A fitted model's guesses for possibly hypothetical materials (not calculations).

According to ML-HSE, the (510) face of GaRhSe$_3$ (C222$_1$, #20) (from the bulk band edges) has a valence band maximum below the vacuum level of 5.90 eV.
According to ML-r2SCAN+rVV10, the (010) face of ordered In$_{0.125}$Al$_{0.875}$Sb (Pmn2$_1$, #31) (from the bulk band edges) has a valence band maximum below the vacuum level of 4.89 eV.
According to an ML model of a dielectric-dependent hybrid with spin–orbit coupling, the junction between BiSc₀.₅Al₀.₅O₃ and PbTiO₃ (substrate: CaTiO₃(001)) (remark: this method failed a lab check) has a CBM of PbTiO$_3$ relative to BiAl$_{0.5}$Sc$_{0.5}$O$_3$ of -0.71 eV.
According to ML-r2SCAN+rVV10 with HSE06 band edges, AlGaN$_2$ (100) [Pmc2$_1$] [wurtzite (11-20)] with a ThSe (100) [Fm$\bar{3}$m] overlayer (remark: this method failed a lab check) has an electron barrier height of 1.54 eV.